Surrogate-model predictions for known or invented materials (not calculations).

ML-DD-RSH-CAM gives Ge_In in Mg₂InSbN₄ (Pmn2₁, no. 31) (remark: further charges may be stable) a donor level (+1/0) above E_v of 2.75 eV.
ML-r2SCAN with HSE06 band edges gives Al_O in AgSb(PO₄)₂ (P-3, no. 147) (remark: further charges may be stable) a donor level (+1/0) above E_v of 2.46 eV.
ML-HSE06 gives Br on S's site in PdS2 (R-3m) (remark: further charges may be stable) a donor level (+1/0) above E_v of 0.88 eV.
ML-HSE06 predicts that Pᵢ in Na₂AgB₂P₃ (C2/c, no. 15) (remark: further charges may be stable) has a donor level (+1/0) above E_v of 0.25 eV.
ML-r2SCAN+rVV10 with HSE06 band edges gives Hᵢ in copper tungsten sulfide (I-42m, no. 121) (remark: further charges may be stable) a donor level (+1/0) above E_v of 1.23 eV.
ML-HSE06 gives P_Se in Mg₃Se₂S (Cc, no. 9) (remark: further charges may be stable) a donor level (+1/0) above E_v of 0.83 eV.
ML-DD-RSH-CAM gives La_Hg in CuHg₂AlSe₄ (I-4, no. 82) (remark: further charges may be stable) a donor level (+1/0) above E_v of 1.26 eV.
ML-HSE06 gives praseodymium incorporated on the antimony sublattice in Mg₃AgSb₃ (No. 4) (remark: further charges may be stable; 4f levels left out) a donor level (+1/0) above E_v of 0.33 eV.
ML-HSE06 predicts that Cl_O in rocksalt magnesium oxide (remark: further charges may be stable) has a donor level (+1/0) above E_v of 6.55 eV.
ML-HSE06 gives Y_Sr in Sr₃W₂O₉ (C2/c, no. 15) (remark: further charges may be stable) a donor level (+1/0) above E_v of 3.79 eV.
ML-DD-RSH-CAM predicts that V_S in titanium disulfide (R-3m, no. 166) (remark: further charges may be stable) has a donor level (+1/0) above E_v of 0.63 eV.
ML-HSE06 gives Oᵢ in NaAg₃Ge₂O₆ (P1, no. 1) (remark: further charges may be stable) a donor level (+1/0) above E_v of 0.42 eV.